These calculated values have been blurred a little, so none is exact

Compound	Symmetry	System	Method	Result
wurtzite GaN	P6$_3$mc	complex formed by substitutional F on the N site and substitutional Cd on the Ga site	approximate HSE06	pairing energy for Cd$_{\mathrm{Ga}}^{-}$ + F$_{\mathrm{N}}^{0}$ -> (Cd$_{\mathrm{Ga}}$-F$_{\mathrm{N}}$)$^{-}$ (isolated defects minus complex) 0.87 eV
zinc blende AlAs	F$\bar{4}$3m	interstitial In diffusion, charge state +3	approximate r2SCAN	3D migration energy barrier E$_m$ 1.41 eV